Estimated by a model fitted to DFT

## Ta₂N(0001) [P-31m]/Nb(110) [Im-3m] interface
ML-estimated r2SCAN+rVV10 results
work of separation: 5.35 J/m²

## Ba₂Nb₅O₉(001) [P4/mmm]/La₂O₂S(0001) [P-3m1] interface
ML-estimated r2SCAN+rVV10 results
remark: this method failed a lab check: work of separation
work of separation: 1.03 J/m²

## BaO₂(110) [I4/mmm]/Mg₂NF(001) [I4₁/amd] interface
ML-estimated r2SCAN+rVV10 results
work of separation: 1 J/m²

## BaAgSb(0001) [P6₃/mmc]/MgV₂O₆(001) [C2/m] interface
ML-estimated r2SCAN+rVV10 results
work of separation: 0.48 J/m²